Neural-network predictions (not simulated directly):

| formula | theory | remark | energy per unit area required to separate the layers [J/m²] |
|---|---|---|---|
| bilayer of TaNiTe5 | ML-r²SCAN+rVV10 | this method failed a lab check | 0.347 |
| bilayer Ta2MoS6 | ML-r²SCAN+rVV10 | this method failed a lab check | 0.368 |
| bilayer Mg2Co2Se5 | ML-r²SCAN+rVV10 | this method failed a lab check | 0.355 |
| bilayer of TaPtTe2 | ML-r²SCAN+rVV10 | this method failed a lab check | 0.391 |
| bilayer of AgInP2Se6 | ML-r²SCAN+rVV10 | this method failed a lab check | 0.266 |
| bilayer of PdCl2 | ML-r²SCAN+rVV10 | this method failed a lab check | 0.258 |
| bilayer of LiTa2S4 | ML-r²SCAN+rVV10 | this method failed a lab check | 0.395 |
| bilayer LuSBr | ML-r²SCAN+rVV10 | this method failed a lab check | 0.220 |
| bilayer of Pb3As2Te6 | ML-r²SCAN+rVV10 | this method failed a lab check | 0.349 |
| bilayer AgC2N2H2Se2Cl | ML-r²SCAN+rVV10 | this method failed a lab check | 0.308 |
| stack of two V monolayers | ML-r²SCAN+rVV10 | this method failed a lab check | 0.400 |
| bilayer of (BrO)2SO4 | ML-r²SCAN+rVV10 | this method failed a lab check | 0.209 |